These calculated values have been blurred a little, so none is exact

formula & space group & system & theory & remark & result \\
\hline
hafnia & Pca2$_1$ & H interstitial defect paired with interstitial O (H$_\text{i}$–O$_\text{i}$) & approximate DFT-HSE06 & - & binding energy E$_b$ (energy cost of separating the pair) for (H$_\text{i}$-O$_\text{i}$) (q = +2) formed from H$_\text{i}$ (q = +1) + O$_\text{i}$ (q = +1) 0 eV \\
α-aluminum oxide & R$\bar{3}$c & C-for-Al substitution paired with a Ti-for-Al substitution (CAl–TiAl) & approximate DFT-HSE06 & - & binding energy E$_b$ (energy cost of separating the pair) for (C$_\text{Al}$-Ti$_\text{Al}$) (q = +2) formed from C$_\text{Al}$ (q = +1) + Ti$_\text{Al}$ (q = +1) 0.54 eV \\
alpha-quartz germania & - & F-for-O substitution paired with a Hf-for-Ge substitution (FO–HfGe) & approximate DFT-HSE06 & F_O–Hf_Ge(-1) has rearranged away from the named sites & binding energy E$_b$ (energy cost of separating the pair) for Fermi level at the conduction band minimum 0.4 eV \\
2H-aluminum nitride & - & C-for-N substitution paired with a Mg-for-Al substitution (CN–MgAl) & approximate DFT-HSE06 & C_N–Mg_Al(+4) can rearrange into a lower defect; C_N–Mg_Al(+4) may not be converged; C_N(+4) may not be converged & binding energy E$_b$ (energy cost of separating the pair) for (C$_\text{N}$-Mg$_\text{Al}$) (q = +4) formed from C$_\text{N}$ (q = +4) + Mg$_\text{Al}$ (q = 0) 2.95 eV \\